Surrogate-model predictions

| formula | method | remark | work of separation [J/m²] |
|---|---|---|---|
| TaN(11-20) (P-62m)/FeAl<sub>3</sub>Si<sub>2</sub>(001) interface | ML-predicted r2SCAN+rVV10 | - | 2.82 |
| fcc Co(100)/HoRh(111) interface | ML-predicted r2SCAN+rVV10 | - | 3.44 |
| δ-NbN(100)/SnSe(111) (Cmcm) interface | ML-predicted r2SCAN+rVV10 | this method failed a lab check: work of separation | 1.21 |
| Yb(100)/Mo<sub>3</sub>Si(100) interface | ML-predicted r2SCAN+rVV10 | - | 2.58 |
| bcc W(100)/FeSn(10-10) interface | ML-predicted r2SCAN+rVV10 | - | 3.43 |
| K(110) on V-ended V3Si(001) (A15 structure) | ML-predicted r2SCAN+rVV10 | this method has passed no lab check, and failed one on pairs that react | 0.91 |
| tetragonal ZrO<sub>2</sub>(100)/ZrS<sub>3</sub>(001) interface | ML-predicted r2SCAN+rVV10 | - | 0.61 |
| Fd-3m TiW(100) [bcc (100)] on I4/mmm Na4OI2(001) | ML-predicted r2SCAN+rVV10 | this method failed a lab check: work of separation | 0.59 |
| PdHg(111)/Ca<sub>2</sub>Sn(100) interface | ML-predicted r2SCAN+rVV10 | this method failed a lab check: work of separation | 2.15 |
| P41212 Ti5Si4(101) on P-31m CdAs2O6(10-10) | ML-predicted r2SCAN+rVV10 | this method failed a lab check: work of separation | 3.96 |
| AlB2-type YSi<sub>2</sub>(10-10)/ZnIn<sub>2</sub>Se<sub>4</sub>(100) interface | ML-predicted r2SCAN+rVV10 | this method failed a lab check: work of separation | 0.7 |
| GaSb(111)A/Ag<sub>2</sub>BaS<sub>2</sub>(0001) interface | ML-predicted r2SCAN+rVV10 | - | 0.74 |